{"compound": "GaAl3N4", "space_group": "P-43m", "system": "Mg on Ga's site", "method": "ML-r2SCAN with HSE06 band edges", "remark": "further charges may be stable", "(0/-) level relative to the valence band maximum [eV]": 1.1}
{"compound": "Cd(0001) on K-ended KMgF3(001) (cubic perovskite structure)", "method": "ML-r2SCAN+rVV10", "remark": "this method failed a lab check", "interfacial work of separation [J m⁻²]": 0.3}
{"compound": "monoclinic GaGe3Ir3Pt", "space_group": "#6", "system": "(101)-oriented surface", "method": "ML-RPBE", "RPBE adsorption energy of H [eV]": -0.5}
{"compound": "Ti2Ga3/AlGaN2 (0001) Schottky contact", "method": "ML-r2SCAN with HSE06 band edges", "remark": "this method failed a lab check", "Schottky barrier to the conduction band [eV]": 1.2}
{"compound": "orthorhombic GdO3Ta", "space_group": "#46", "method": "ML-r²SCAN", "estimated bandgap [eV]": 1.5}
{"compound": "YPt5Ga2", "space_group": "I4/mmm", "method": "ML-r²SCAN", "enthalpy of formation [eV atom⁻¹]": -0.9}
{"compound": "Ti2GeC", "space_group": "R-3m", "system": "(0001) surface", "method": "ML-r²SCAN", "work function Φ [eV]": 5.0}
{"compound": "rhombohedral Be2H6Ru", "space_group": "#148", "system": "Vac_{Ru} center", "method": "ML-HSE", "remark": "further charges may be stable", "(+/0) level relative to the valence band maximum [eV]": 2.5}
{"compound": "trigonal CaCl8H6N2Sr3", "space_group": "#143", "method": "ML-r2SCAN+rVV10", "mh* [m₀]": 8}
{"compound": "trigonal MoS6W2", "space_group": "#156", "method": "ML-r2SCAN+rVV10", "remark": "without LO-TO splitting", "highest-frequency Γ mode without LO–TO splitting [cm^-1]": 470}
{"compound": "Zr2CS", "space_group": "R3m", "system": "(01-18) surface", "method": "ML-r²SCAN", "NH3 adsorption energy (r2SCAN) [eV]": -1.4}
{"compound": "Ga4AlAs5", "space_group": "R3m", "system": "Ga vacancy, in the growth that favours it most", "method": "ML-r2SCAN+rVV10 with HSE06 band edges", "remark": "further charges may be stable", "defect formation energy at mid-gap [eV]": 2.4}
{"compound": "Al0.4375Ga0.5625As/AlAs0.875P0.125 on MgS(001)", "method": "ML-HSE06 + spin-orbit coupling", "remark": "this method failed a lab check", "valence band lineup (first layer measured from the second layer) [eV]": 0.4}
{"compound": "Ta3Mn on amorphous SiO2", "method": "ML-r²SCAN", "remark": "a learned potential made the glass; this method failed a lab check", "effective gate work function φm,eff [eV]": 4.0}
{"compound": "tetragonal TaTe", "space_group": "#129", "system": "(001)-oriented surface", "method": "ML-r²SCAN", "surface energy γ [J m⁻²]": 0.1}
{"compound": "NbC (100) (Fm-3m)/Si2N2O (110) (Cmc2_1)", "method": "ML-r2SCAN+rVV10 with HSE06 band edges", "remark": "this method failed a lab check", "Schottky barrier to the conduction band [eV]": 4.0}
{"compound": "CuAu (101) in contact with OsB2 (210) (ruthenium diboride structure)", "method": "ML-r2SCAN+rVV10", "remark": "this method failed a lab check", "interfacial work of separation [J m⁻²]": 2.7}
{"compound": "tetragonal Ga2HfNb2", "space_group": "#127", "system": "(211)-oriented surface", "method": "ML-r²SCAN", "work function Φ [eV]": 4.2}
{"compound": "Cu(111) on Ga2O3(100) (β-gallia structure)", "method": "ML-r2SCAN+rVV10 with HSE06 band edges", "Schottky barrier to the conduction band [eV]": 0.6}
{"compound": "orthorhombic CrF6Rh", "space_group": "#38", "method": "ML-r2SCAN+U and HSE06", "εs": 5.1}
{"compound": "cubic Bi7C12La21Mn8", "space_group": "#225", "system": "Vac_{Mn}[0] center, Mn-rich", "method": "ML-r²SCAN", "E_f [eV]": 2.0}
{"compound": "stack with a mixed oxide of sodium (75%) and lutetium (25%) between amorphous SiO2 and amorphous HfO2", "method": "ML-r²SCAN", "remark": "a learned potential made the glass; this method failed a lab check; the HfO2 is largely crystalline", "Vt shift [V]": -1.34}
{"compound": "orthorhombic BiGaO3", "space_group": "#51", "method": "ML-HSE", "estimated bandgap [eV]": 2.9}
{"compound": "SnO2–ZrO2–Al2O3 glass (52 mol% SnO2, 45.9 mol% ZrO2, 2 mol% Al2O3)", "method": "ML-r2SCAN+rVV10", "remark": "a learned potential made the glass", "Young's modulus [GPa]": 132}